Estimated by a model fitted to DFT

| Crystal | Space group | System | Theory | Remark | Result |
|---|---|---|---|---|---|
| hexagonal La2O3 | - | Si(La)-Zn(La) pair | estimated HSE06 | - | pairing energy (> 0 is attractive) for Si(La)[+1] + Zn(La)[+1] ⇌ (Si(La)-Zn(La))[+2] 0.59 eV |
| zinc-blende SiGe | F-43m | interstitial Co next to interstitial Ge, an ordered alloy | estimated HSE06 | - | pairing energy (> 0 is attractive) for Co(i)[0] + Ge(i)[0] ⇌ (Co(i)-Ge(i))[0] 0.71 eV |
| β-Si3N4 | P63/m | Hf(Si)-P(N) pair | estimated HSE06 | shallow levels aren't counted | E(+4/+3) - E_VBM 0.25 eV |
| AlN | P63mc | Hf migration by the vacancy mechanism, wurtzite, on Al's site, paired with a vacancy of Al, charge -2 | surrogate r2SCAN | - | migration barrier 2.7 eV |
| HfO2 | Pca21 | P(O)-F(i) pair | estimated HSE06 | - | pairing energy (> 0 is attractive) for P(O)[-1] + F(i)[-1] ⇌ (P(O)-F(i))[-2] 0.28 eV |
| rhombohedral LaAlO3 | R-3c | Li on Al's site next to W on La's site | estimated HSE06 | - | pairing energy (> 0 is attractive) for Li(Al)[-2] + W(La)[-1] ⇌ (Li(Al)-W(La))[-3] 0.03 eV |
| Si2N2O | Cmc21 | Mn migration by the interstitial mechanism, orthorhombic, charge +2 | surrogate r2SCAN | - | migration barrier 0.42 eV |
| beta-Ga2O3 | - | C(O)-Ge(Ga) pair | ML-HSE06 | - | pairing energy (> 0 is attractive) for C(O)[+4] + Ge(Ga)[+1] ⇌ (C(O)-Ge(Ga))[+5] -1.06 eV |
| wurtzite ZnO | P63mc | Ta on Zn's site next to Ti on Zn's site | estimated HSE06 | - | pairing energy (> 0 is attractive) for Ta(Zn)[+3] + Ti(Zn)[+2] ⇌ (Ta(Zn)-Ti(Zn))[+5] -2.2 eV |
| Si | - | Be interstitial migration, net charge 0 | ML-predicted r2SCAN | - | migration barrier 0.62 eV |
| α-Al2O3 | R-3c | vacancy of Al next to interstitial O | ML-HSE06 | - | pairing energy (> 0 is attractive) for Va(Al)[-2] + O(i)[0] ⇌ (Va(Al)-O(i))[-2] 1.87 eV |
| 4H-SiC | - | Ca(Si)-P(C) pair | ML-HSE06 | - | pairing energy (> 0 is attractive) for neutral defects 2.88 eV |
| GaN | - | Se(N)-Zr(Ga) pair | ML-predicted HSE06 | - | pairing energy (> 0 is attractive) for neutral defects -0.68 eV |
| InP | - | As(In)-Y(In) pair | ML-predicted HSE06 | - | pairing energy (> 0 is attractive) for As(In)[+2] + Y(In)[0] ⇌ (As(In)-Y(In))[+2] 0.11 eV |
| zinc-blende GaP | F-43m | Al on Ga's site next to Be on Ga's site | ML-predicted HSE06 | - | pairing energy (> 0 is attractive) for Al(Ga)[0] + Be(Ga)[-1] ⇌ (Al(Ga)-Be(Ga))[-1] 0.01 eV |
| GeO2 | P3121 | P interstitial migration, α-quartz, triply positive | ML-predicted r2SCAN | - | migration barrier 1.63 eV |
| 2H-MoS2 | - | F(S)-Ni(i) pair | ML-HSE06 | - | pairing energy (> 0 is attractive) for F(S)[-1] + Ni(i)[0] ⇌ (F(S)-Ni(i))[-1] 0.6 eV |
| hafnon (HfSiO4) | - | Ag(Hf)-Mn(Si) pair | estimated HSE06 | shallow levels aren't counted | E(+1/0) - E_VBM 0.76 eV |
| fluorite CaF2 | - | In(Ca)-Sn(Ca) pair | surrogate HSE06 | shallow levels aren't counted | E(+3/+1) - E_VBM 4.86 eV |
| diamond (C) | - | C(i)-Na(i) pair | ML-predicted HSE06 | shallow levels aren't counted | E(0/-1) - E_VBM 3.5 eV |
| C-type Y2O3 | - | Ge(Y)-Ni(Y) pair | ML-predicted HSE06 | - | pairing energy (> 0 is attractive) for EF at midgap 0.67 eV |
| cuprite Cu2O | - | Al(Cu)-N(O) pair | ML-HSE06 | - | pairing energy (> 0 is attractive) for neutral defects 1.42 eV |
| ZnSe | - | C(Zn)-Sn(Zn) pair | estimated HSE06 | - | pairing energy (> 0 is attractive) for C(Zn)[-1] + Sn(Zn)[0] ⇌ (C(Zn)-Sn(Zn))[-1] 0.98 eV |
| AlAs | - | P(As)-H(i) pair | ML-HSE06 | - | pairing energy (> 0 is attractive) for P(As)[0] + H(i)[-1] ⇌ (P(As)-H(i))[-1] 0.3 eV |
| BeO | P63mc | Au interstitial migration, wurtzite, singly negative | estimated r2SCAN | - | migration barrier 1.04 eV |
| In2O3 | Ia-3 | C interstitial migration, bixbyite, net charge +4 | ML-estimated HSE06 | - | migration barrier 1.81 eV |
| ZrO2 | P21/c | Va(O)-mediated Si(O) diffusion, monoclinic, doubly negative | surrogate HSE06 | - | migration barrier 3.13 eV |
| low quartz (SiO2) | - | Ge(Si)-Li(i) pair | ML-predicted HSE06 | - | pairing energy (> 0 is attractive) for neutral defects 1.8 eV |
| c-BN | - | As(N)-C(B) pair | ML-predicted HSE06 | - | pairing energy (> 0 is attractive) for As(N)[0] + C(B)[+1] ⇌ (As(N)-C(B))[+1] 0.75 eV |
| zinc-blende GaSb | F-43m | B on Ga's site next to Sn on Ga's site | ML-HSE06 | - | pairing energy (> 0 is attractive) for B(Ga)[0] + Sn(Ga)[+1] ⇌ (B(Ga)-Sn(Ga))[+1] 0.04 eV |
| ZnTe | - | Cl(i)-H(i) pair | ML-estimated HSE06 | - | pairing energy (> 0 is attractive) for neutral defects 2.62 eV |
| cubic Sc2O3 | - | F(O)-Mo(Sc) pair | ML-HSE06 | - | pairing energy (> 0 is attractive) for F(O)[+1] + Mo(Sc)[0] ⇌ (F(O)-Mo(Sc))[+1] 0.17 eV |